Surrogate-model predictions

{"compound": "Im-3m Ta(110) on Fm-3m ZrO2(111)", "method": "surrogate r2SCAN+rVV10", "remark": "this method failed a lab check: work of separation", "work of separation [J/m²]": 2.21}
{"compound": "YAlO3(001) (orthorhombic perovskite type)/CuZn(110) interface", "method": "surrogate r2SCAN+rVV10", "remark": "this method failed a lab check: a work of adhesion's change between two substrates", "work of separation [J/m²]": 1.22}
{"compound": "TiSi(001) covered by YB6(110)", "method": "surrogate r2SCAN+rVV10", "work of separation [J/m²]": 2.43}
{"compound": "BaZnF4(010) covered by TiAl(110)", "method": "surrogate r2SCAN+rVV10", "remark": "this method failed a lab check: work of separation", "work of separation [J/m²]": 0.73}
{"compound": "BaMg2Sb2(0001) covered by GaAs(100)", "method": "surrogate r2SCAN+rVV10", "work of separation [J/m²]": 0.99}
{"compound": "AgInO2(11-20) covered by TiAl3(112)", "method": "surrogate r2SCAN+rVV10", "remark": "this method failed a lab check: work of separation", "work of separation [J/m²]": 2.4}
{"compound": "ZnSiAs2(100) covered by Si3Ge(110) [diamond structure (100)]", "method": "surrogate r2SCAN+rVV10", "work of separation [J/m²]": 1.48}
{"compound": "Pm-3m ScAl3(111) on Fm-3m PtSn2(111)", "method": "surrogate r2SCAN+rVV10", "work of separation [J/m²]": 1.5}